Machine-learning estimates, not calculations

Ti$_{3}$O(0001) (P-31c) on nickel disilicide (111) (Fm-3m) | ML-predicted r²SCAN+rVV10 | W$_{sep}$ 3.95 J/m2
tantalum dioxide (100) (P4$_{2}$/mnm) on potassium iodide (110) (Fm-3m) | ML-predicted r²SCAN+rVV10 (remark: this method failed a lab check: work of separation) | W$_{sep}$ 0.46 J/m2
hafnium(0001) (P6$_{3}$/mmc) on aluminum(100) (Fm-3m) | ML-predicted r²SCAN+rVV10 | W$_{sep}$ 3.69 J/m2
Ta$_{2}$Te$_{3}$(20-1) (C2/m) on lithium sulfide (111) (Fm-3m) | ML-predicted r²SCAN+rVV10 (remark: this method failed a lab check: work of separation) | W$_{sep}$ 0.31 J/m2
scandium monosulfide (100) (Fm-3m) on Mg$_{4}$Ta$_{2}$O$_{9}$(0001) (P-3c1) | ML-predicted r²SCAN+rVV10 (remark: this method failed a lab check: work of separation) | W$_{sep}$ 0.55 J/m2
rhenium(0001) on a Mo-terminated strontium molybdate(IV) (001) substrate | ML-predicted r²SCAN+rVV10 (remark: this method has passed no lab check, and failed one on pairs that react) | W$_{sep}$ 2.83 J/m2
CuZn(110) on NiGe(111) (MnP structure) | ML-predicted r²SCAN+rVV10 (remark: this method has passed no lab check, and failed one on pairs that react) | W$_{sep}$ 2.3 J/m2
hafnium(10-10) (P6$_{3}$/mmc) on indium fluoride (10-14) (R-3c) | ML-predicted r²SCAN+rVV10 (remark: this method failed a lab check: work of separation) | W$_{sep}$ 4.01 J/m2
P63/mmc Cd(10-11) on I41md TaAs(001) | ML-predicted r²SCAN+rVV10 | W$_{sep}$ 2.62 J/m2
Pm-3m LaPd3(100) on Im-3m Li(110) | ML-predicted r²SCAN+rVV10 | W$_{sep}$ 2.87 J/m2
titanium monoselenide (10-10) (P6$_{3}$/mmc) on RuIn$_{3}$(101) (P4$_{2}$/mnm) | ML-predicted r²SCAN+rVV10 (remark: this method failed a lab check: work of separation) | W$_{sep}$ 1.64 J/m2
TiIr$_{3}$(100) (Pm-3m) on silver iodide (110) (F-43m) | ML-predicted r²SCAN+rVV10 (remark: this method failed a lab check: work of separation) | W$_{sep}$ 1.82 J/m2
molybdenum(110) on a TaN-terminated ε-TaN-structured tantalum nitride (0001) substrate | ML-predicted r²SCAN+rVV10 (remark: this method has passed no lab check, and failed one on pairs that react) | W$_{sep}$ 3.81 J/m2
R-3m Y2C(0001) on C2/m CoGe(001) | ML-predicted r²SCAN+rVV10 | W$_{sep}$ 3.07 J/m2
C2/m CoGe(001) on Fm-3m SnF3(110) | ML-predicted r²SCAN+rVV10 (remark: this method failed a lab check: work of separation) | W$_{sep}$ 1.27 J/m2
Fm-3m Ag(100) on I4/m Nb5Te4(110) | ML-predicted r²SCAN+rVV10 | W$_{sep}$ 1.09 J/m2
SrPd$_{2}$(110) (Fd-3m) on magnesium stannide (110) (Fm-3m) | ML-predicted r²SCAN+rVV10 (remark: this method failed a lab check: work of separation) | W$_{sep}$ 2.15 J/m2
TiRu(110) (Pm-3m) on LaAsTe(001) (Pnma) | ML-predicted r²SCAN+rVV10 (remark: this method failed a lab check: work of separation) | W$_{sep}$ 2.15 J/m2
I41/amd Sn(100) on P4/mmm CuAu(101) | ML-predicted r²SCAN+rVV10 | W$_{sep}$ 1.75 J/m2
Im-3m Li(100) on P42/n Nb3Si(100) | ML-predicted r²SCAN+rVV10 | W$_{sep}$ 2.02 J/m2
NaInSe$_{2}$(10-14) (R-3m) on indium phosphide (110) (F-43m) | ML-predicted r²SCAN+rVV10 | W$_{sep}$ 0.6 J/m2
Fm-3m PbTe(100) on P-4m2 InGaAs2(100) [zincblende (110)] | ML-predicted r²SCAN+rVV10 | W$_{sep}$ 0.44 J/m2
germanium dioxide (110) (P4$_{2}$/mnm) on sodium telluride (110) (Fm-3m) | ML-predicted r²SCAN+rVV10 | W$_{sep}$ 0.76 J/m2
potassium hexachloroplatinate (110) (Fm-3m) on strontium fluoride (110) (Fm-3m) | ML-predicted r²SCAN+rVV10 | W$_{sep}$ 0.19 J/m2